Machine-learning estimates, not calculations

According to estimated r2SCAN+rVV10, Bi(0001) on Y-ended YB2(0001) (aluminium diboride structure) (remark: this method has passed no lab check, and failed one on pairs that react) has an interfacial work of separation of 1.2 J/m2. According to estimated r2SCAN+rVV10, Pm-3m LuMg(110) on P-421c Pd4S(100) has an interfacial work of separation of 4.4 J/m2. At the estimated r2SCAN+rVV10 level, cubic CdSe(110) on cubic RbH(100) shows an interfacial work of separation of 0.6 J/m2. At the estimated r2SCAN+rVV10 level, rhombohedral SnSb2Te4(0001) on rhombohedral CaCN2(01-12) shows an interfacial work of separation of 0.3 J/m2. According to estimated r2SCAN+rVV10, orthorhombic Y3Ge5(011) on orthorhombic PtSi(100) has an interfacial work of separation of 2.4 J/m2. At the estimated r2SCAN+rVV10 level, rutile-type RuO2(101) on A15 Cr3Si(100) shows an interfacial work of separation of 3.8 J/m2. At the estimated r2SCAN+rVV10 level, orthorhombic HfSi(210) on monoclinic ZrSe3(001) (remark: this method failed a lab check: work of separation) shows an interfacial work of separation of 1.1 J/m2. According to estimated r2SCAN+rVV10, MgCu2-type ScNi2(111) on cubic SrS(100) (remark: this method failed a lab check: work of separation) has an interfacial work of separation of 1.2 J/m2. At the estimated r2SCAN+rVV10 level, cubic LuRh2(100) on cubic CdSe(100) (remark: this method failed a lab check: work of separation) shows an interfacial work of separation of 1.9 J/m2. At the estimated r2SCAN+rVV10 level, Al(111) deposited on BaF2(110) (fluorite type) (remark: this method failed a lab check: a work of adhesion's change between two substrates) shows an interfacial work of separation of 0.4 J/m2. According to estimated r2SCAN+rVV10, Cr(110) deposited on LaB6(111) (calcium hexaboride type) (remark: this method has passed no lab check, and failed one on pairs that react) has an interfacial work of separation of 3.1 J/m2. At the estimated r2SCAN+rVV10 level, orthorhombic VB(001) on body-centered cubic Mo(100) shows an interfacial work of separation of 5.5 J/m2.